ML-r2SCAN+rVV10 gives Ag2ScTlTe4 (I-42m) a shear elastic modulus of 8.0 GPa.
ML-DFT (r2SCAN) gives BeTeO4 (P2/c) a shear elastic modulus of 94 GPa.
ML-DFT (r2SCAN) predicts that Zn3Cu4Ag (P4/mmm) has a shear elastic modulus of 36.1 GPa.
ML-hybrid DFT (HSE06) gives Zr2SiO6 (Pnnm) a shear elastic modulus of 87 GPa.
ML-DFT (r2SCAN) predicts that SiNi4BiTe5 (P-3m1) has a shear elastic modulus of 21.8 GPa.
ML-DFT (r2SCAN) predicts that Zn9GeN7 (Fdd2) has a shear elastic modulus of 59 GPa.
ML-r2SCAN+rVV10 gives Ba4Se3S (P1) a shear elastic modulus of 22.7 GPa.
ML-DFT (r2SCAN) gives Rb4Hg3Zn3Hf2Se12 (P1) a shear elastic modulus of 10.1 GPa.
ML-DFT (r2SCAN) predicts that ZnSiAsP (Cc) has a shear elastic modulus of 54 GPa.
ML-r2SCAN+rVV10 gives Mg4CdS5 (I-4m2) a shear elastic modulus of 19.8 GPa.
ML-DFT (r2SCAN) predicts that Mg2Mn3Ga (R-3m) has a shear elastic modulus of 51 GPa.
ML-DFT (r2SCAN) predicts that KNaLi4Ce2Sb4 (I-4) has a shear elastic modulus of 24.5 GPa.